Estimates, from a fitted model

# ML-estimated highest phonon frequency [cm⁻¹]; ML-estimated Debye temperature [K]; ML-estimated formation enthalpy [eV per atom]; ML-estimated modulus of rigidity [gigapascals]; ML-estimated T_m [K]
Ba3Mo(BrO2)3: 916, 208, -2.46, 16.9, 1300
K2NaIn0.9Ce0.1F6: 526, 335, -3.07, 22.1, 1300
Cl2O4: 1111, 190, 0.02, 7.0, 220
RbAlH4: 1845, 235, -0.29, 6.3, 500
Er6Cr2Co3Cu3S18: 384, 300, -1.37, 36.5, 1500
Ni2AsHO5: 2037, 451, -1.37, 46.9, 1400
CeCuBi2: 158, 178, -0.60, 27.4, 1300
KAlH2CO5: 3010, 479, -2.06, 28.6, 900
Mg3AlSb3: 308, 240, -0.38, 20.1, 1000
ordered Cs0.5Li0.5I: 196, 130, -1.61, 7.1, 770
ZnGe: 229, 308, 0.01, 36.1, 530
ZrTeSe: 245, 200, -1.26, 21.8, 1600
Cs2Rb3Cu2Sb2Br15: 222, 125, -1.23, 6.6, 640
P0.87Mn0.13: 525, 554, -0.22, 71, 1100
Bi2In4O9: 709, 345, -1.66, 52, 1600
BaAgC2: 1801, 207, 0.07, 18.0, 1300